Predictions of a model fitted to DFT for real and hypothetical materials (not calculations)

## KNa3Li4Zn4S8 in P-1, no. 2
ML-r²SCAN+rVV10 shifted to the HSE06 gap results
birefringence at long wavelengths: 0.03

## KCuTeS6 in P312, no. 149
ML-r²SCAN+U shifted to the HSE06 gap results
birefringence at long wavelengths: 0.7

## Ba2CuMgP2F14 in P-1, no. 2
ML-r²SCAN shifted to the HSE06 gap results
birefringence at long wavelengths: 0.04

## CsMnScSe3 in Cmcm
ML-r²SCAN+rVV10 shifted to the HSE06 gap results
birefringence at long wavelengths: 0.23

## Li2TeO4 (lithium tellurate) in C2/c, no. 15
ML-r²SCAN shifted to the HSE06 gap results
birefringence at long wavelengths: 0.05

## Ra2Bi7O4F17 in C2/m, no. 12
ML-r²SCAN shifted to the HSE06 gap results
birefringence at long wavelengths: 0.05

## RbFeP3O9 in P2/c, no. 13
ML-r²SCAN+U shifted to the HSE06 gap results
birefringence at long wavelengths: 0.019

## C12H10Br2N2Mg in P-1, no. 2
ML-r²SCAN+rVV10 shifted to the HSE06 gap results
birefringence at long wavelengths: 0.4

## Ca2Mg5Sc2Sb2N10 in P2/m, no. 10
ML-r²SCAN shifted to the HSE06 gap results
birefringence at long wavelengths: 0.11

## LiBaAl3N4 in P-1, no. 2
ML-r²SCAN+rVV10 shifted to the HSE06 gap results
birefringence at long wavelengths: 0.05

## HfSn2O6 in Cm
ML-r²SCAN+rVV10 shifted to the HSE06 gap results
birefringence at long wavelengths: 0.07

## CaSrZnF6 in P-31c, no. 163
ML-r²SCAN+U shifted to the HSE06 gap results
birefringence at long wavelengths: 0.011